Machine-learning estimates, not calculations

estimated HSE06 hybrid DFT gives Be incorporated on the Hf sublattice adjacent to Zr incorporated on the Hf sublattice in monoclinic HfO₂ (P2₁/c) (remark: shallow levels aren't counted) a charge-state transition level (+/2+) referenced to the VBM of 0.17 eV.
estimated HSE06 hybrid DFT gives Be on Si's site next to interstitial Cu in diamond cubic Si (Fd-3m) an E_bind for Fermi level in the middle of the gap (energy cost of separating the pair) of 1.14 eV.
ML-HSE06 hybrid DFT predicts that As incorporated on the Ga sublattice adjacent to a Sb vacancy in zinc blende GaSb (F-43m) has an E_bind for Fermi level at the conduction band minimum (energy cost of separating the pair) of 1.14 eV.
ML-estimated HSE06 hybrid DFT gives Ti incorporated on the Ca sublattice adjacent to a Mn interstitial in fluorite CaF₂ an E_bind for (Ti_{Ca}-Mnᵢ)••••• formed from Ti_{Ca}•• + Mnᵢ••• (energy cost of separating the pair) of -1.35 eV.
ML-estimated HSE06 hybrid DFT gives a F substitutional adjacent to a P substitutional in cubic diamond (C) an E_bind for neutral defects (energy cost of separating the pair) of 4.84 eV.
estimated HSE06 hybrid DFT predicts that Mg incorporated on the Mo sublattice adjacent to W incorporated on the Mo sublattice in 2H-MoS₂ (P6₃/mmc) has an E_bind for neutral defects (energy cost of separating the pair) of 0.03 eV.
ML-predicted HSE06 hybrid DFT gives Mo incorporated on the Zn sublattice adjacent to S incorporated on the O sublattice in wurtzite ZnO an E_bind for (Mo_{Zn}-S_{O})•• formed from Mo_{Zn}•• + S_{O}× (energy cost of separating the pair) of -0.04 eV.
ML-r2SCAN meta-GGA predicts that N-vacancy-assisted migration of N-site Ga in rock salt TiN (Fm-3m) has a migration barrier of 3.6 eV.
ML-HSE06 hybrid DFT gives Ga on In's site next to Y on In's site in zinc-blende InP (F-43m) an E_bind for neutral defects (energy cost of separating the pair) of 0.02 eV.
ML-estimated HSE06 hybrid DFT gives Ti incorporated on the Ga sublattice adjacent to a Cl interstitial in monoclinic Ga₂O₃ an E_bind for neutral defects (energy cost of separating the pair) of 0.77 eV.
ML-predicted HSE06 hybrid DFT gives In incorporated on the Al sublattice adjacent to a Cl interstitial in α-Al₂O₃ an E_bind for (In_{Al}-Clᵢ)• formed from In_{Al}× + Clᵢ• (energy cost of separating the pair) of 0.28 eV.
ML-r2SCAN meta-GGA gives Sr diffusing interstitially in ordered zinc blende SiGe (F-43m) (+2 charge state) a migration barrier of 1.65 eV.
ML-estimated HSE06 hybrid DFT predicts that C on Cd's site next to interstitial F in zinc-blende CdTe (F-43m) (remark: shallow levels aren't counted) has a charge-state transition level (-/+) under the CBM of 0.28 eV.
estimated HSE06 hybrid DFT gives Fe diffusing interstitially in ordered ferroelectric HfZrO₄ (Pc) (neutral) a migration barrier of 1.5 eV.
ML-HSE06 hybrid DFT gives a W vacancy adjacent to a K interstitial in 2H-WSe₂ (remark: shallow levels aren't counted) a charge-state transition level (-/0) referenced to the VBM of 0.46 eV.
ML-estimated HSE06 hybrid DFT predicts that Sb incorporated on the Cu sublattice adjacent to a H interstitial in cuprite Cu₂O has an E_bind for Fermi level at the valence band maximum (energy cost of separating the pair) of -0.4 eV.
surrogate HSE06 hybrid DFT predicts that Br incorporated on the O sublattice adjacent to Si incorporated on the O sublattice in cubic In₂O₃ has an E_bind for (Br_{O}-Si_{O})× formed from Br_{O}• + Si_{O}′ (energy cost of separating the pair) of 0.7 eV.
ML-estimated r2SCAN meta-GGA predicts that H diffusing interstitially in rutile TiO₂ (P4₂/mnm) (-1 charge state) has a migration barrier of 0.7 eV.
ML-predicted r2SCAN meta-GGA gives Ga migration by the interstitial mechanism in LaAlO3 (R-3c) (rhombohedral, charge +3) a migration barrier of 1.01 eV.
surrogate HSE06 hybrid DFT predicts that Si incorporated on the O sublattice adjacent to W incorporated on the Ti sublattice in tetragonal SrTiO₃ (I4/mcm) (remark: shallow levels aren't counted) has a charge-state transition level (0/2+) referenced to the VBM of 2.59 eV.
ML-predicted HSE06 hybrid DFT predicts that B incorporated on the W sublattice adjacent to Re incorporated on the W sublattice in tungstenite (WS₂) (P6₃/mmc) has an E_bind for neutral defects (energy cost of separating the pair) of 1.39 eV.
ML-HSE06 hybrid DFT predicts that C on N's site next to Zr on Ga's site in wurtzite GaN (P63mc) (remark: shallow levels aren't counted) has a charge-state transition level (0/+) referenced to the VBM of 0.34 eV.
estimated r2SCAN meta-GGA predicts that Zn migration by the vacancy mechanism in ZrO2 (P42/nmc) (tetragonal, on Zr's site, paired with a vacancy of Zr, charge -6) has a migration barrier of 2.45 eV.
surrogate HSE06 hybrid DFT gives Cl incorporated on the As sublattice adjacent to a C interstitial in zinc blende AlAs (remark: shallow levels aren't counted) a charge-state transition level (-/0) referenced to the VBM of 2.07 eV.
ML-HSE06 hybrid DFT predicts that Sc incorporated on the Si sublattice adjacent to an O self-interstitial in zircon (ZrSiO₄) (remark: shallow levels aren't counted) has a charge-state transition level (-/0) referenced to the VBM of 1.52 eV.
ML-predicted HSE06 hybrid DFT predicts that Fe incorporated on the Si sublattice adjacent to Zn incorporated on the Si sublattice in α-quartz SiO₂ (P3₂21) (remark: shallow levels aren't counted) has a charge-state transition level (2-/-) referenced to the VBM of 3.15 eV.
ML-predicted HSE06 hybrid DFT predicts that Mo incorporated on the Sc sublattice adjacent to Zr incorporated on the Sc sublattice in C-type Sc₂O₃ has an E_bind for (Mo_{Sc}-Zr_{Sc})′ formed from Mo_{Sc}′ + Zr_{Sc}× (energy cost of separating the pair) of 0.64 eV.
estimated HSE06 hybrid DFT predicts that C incorporated on the Ga sublattice adjacent to Ti incorporated on the In sublattice in CuAu-I ordered InGaAs₂ (P-4m2) (an ordered alloy) has an E_bind for Fermi level in the middle of the gap (energy cost of separating the pair) of -0.27 eV.
ML-r2SCAN meta-GGA predicts that Au-vacancy-assisted migration of Au-site N in fcc Au (Fm-3m) has a migration barrier of 0.57 eV.
estimated HSE06 hybrid DFT gives Ga incorporated on the Si sublattice adjacent to Ti incorporated on the Si sublattice in beta-Si₃N₄ (remark: shallow levels aren't counted) a charge-state transition level (2-/-) referenced to the VBM of 4.27 eV.
ML-predicted HSE06 hybrid DFT predicts that N on O's site next to Zr on In's site in InGaZnO4 (P2/m) (an ordered alloy) has an E_bind for (N_{O}-Zr_{In})••••• formed from N_{O}•••• + Zr_{In}• (energy cost of separating the pair) of -1.48 eV.
ML-estimated HSE06 hybrid DFT predicts that Al incorporated on the Si sublattice adjacent to a Fe interstitial in 3C-SiC (F-43m) (remark: shallow levels aren't counted) has a charge-state transition level (0/+) referenced to the VBM of 1.04 eV.